Machine-learned estimates follow: all values approximate what the named method would give, and none is a calculation or measurement. Some random noise has been added.

The pairing energy (isolated neutral defects minus neutral pair, positive if bound) obtained with ML-predicted HSE06 for monolayer MoSe2 containing one Co atom adsorbed on the sheet and one Hf atom in place of a host Mo atom as nearest neighbours is 1.9 eV.
With the ML-predicted HSE06 functional, the defect-pair binding energy (all species neutral, positive for attraction) for MoS2 (P63/mmc) containing substitutional Si on the S site and In at a site normally held by Mo as nearest neighbours works out to about 0.83 eV.
Going by ML-predicted HSE06, the binding energy (neutral pair relative to its separate neutral parts, positive if bound) for Fe occupying one Ga site paired with the Fe interstitial at nearest-neighbour distance in Ga2O3 (C2/m) should be 1.3 eV.
The entry for a defect pair in monolayer WS2 with La occupying one W site next to a vacant W site records the ML-predicted HSE06 pair binding energy (neutral charge states, negative if unbound) as about 1.2 eV.
Evaluating the binding energy (energy released when two neutral defects form a neutral pair) for a defect pair in bulk hexagonal BN with the Cl-on-N substitution next to the Co_i defect with ML-predicted HSE06 gives 3.7 eV.
If ML-predicted HSE06 is used for interstitial Pt and the Mn_Ga substitutional defect on neighbouring sites in InGaZnO4, the resulting association energy (energy released on pairing, with all species neutral) is 0.5 eV.
Based on ML-predicted HSE06, the binding energy (cost of moving the two defects far apart, all species neutral) for one Cl atom in an interstitial position paired with Hf at a site normally held by Zn at nearest-neighbour distance in zinc-blende ZnSe is estimated at 3.3 eV.
In the ML-predicted HSE06 description of the nearest-neighbour pair of the F_Se substitutional defect and the Ta_i defect in WSe2 (P63/mmc), the defect binding energy (pair and separate parts all uncharged, positive means bound) is 2.5 eV.
System: zinc-blende ZnS containing vanadium substituting for Zn and interstitial Na as nearest neighbours (remark: all defects neutral); functional: ML-predicted HSE06; pair binding energy: 0.9 eV.
Turning to an empty S lattice site with one S atom in an interstitial position as its nearest neighbour in bulk 2H-WS2, the ML-predicted HSE06 complex binding energy (sum of the two neutral formation energies minus that of the neutral pair) amounts to 4.8 eV.
Evaluating the pair binding energy (energy of the isolated neutral defects minus that of the neutral pair) for the first-neighbour pair formed by the Co_i defect and one Mn atom in an interstitial position in InGaZnO4 (P2/m) with ML-predicted HSE06 gives about 0.78 eV.
[ML-predicted HSE06] The defect binding energy (pair and separate parts all uncharged, positive means bound) for N occupying one F site with substitutional Sb on the F site as its nearest neighbour in fluorite CaF2 is 4.25 eV.
If you need the pair binding energy for the 1NN complex of Fe substituting for N with a single Ni atom replacing Si in Si2N2O (remark: all defects neutral), ML-predicted HSE06 gives 2.63 eV.
